Surrogate-model predictions

orthorhombic BaPd (010) with a cubic Ir2P (110) overlayer by estimated r2SCAN+rVV10 → work of separation 1.69 J m-2
R-3m KTbS2(10-11) on P42/mnm TiO2(100) by estimated r2SCAN+rVV10 → work of separation 0.4 J m-2
hexagonal Ru (10-11) with a tetragonal FePt (101) overlayer by estimated r2SCAN+rVV10 → work of separation 4.71 J m-2
Tl(0001) on GaPO4(01−12) (berlinite structure) by estimated r2SCAN+rVV10 (remark: this method failed a lab check: a work of adhesion's change between two substrates) → work of separation 0.34 J m-2